Surrogate-model predictions

## YOF (R-3m), interstitial As diffusion, rhombohedral, charge +5
ML-predicted HSE06 results
migration barrier: 2.38 eV